Task: estimate the ML-r2SCAN+rVV10 result for trigonal Eu1 Fr1 Hg2 Te4 Zn1 in P3, trigonal (evaluated at temperature T = 300 K).
Answer: 90% thermal conductivity accumulation frequency 59.5 cm^-1

Q: What does ML-r2SCAN+rVV10 give for ZnIn2SnAs4 in I-42m (at 300 K)?
A: The 90% thermal conductivity accumulation frequency is 83 cm^-1.